Compound  Space group  Method  Result
Te3ZrTi2O9  Pmm2  ML-r2SCAN shifted to the HSE06 gap  reciprocal dispersive power 10.5
Sb7 Sn1 Sr2  P-4m2  ML-r2SCAN meta-GGA  reflectivity at 650 nm 55.1 %
La2Ti8Co10Ni3Pd3  Pbam  ML-r2SCAN meta-GGA  average interband dielectric loss factor ε″ over the 800–2500 nm band 39.6
Mg1 N2 Ra2  I4/mmm  ML-r2SCAN meta-GGA  effective hole mass along the crystallographic c axis 1.57 m0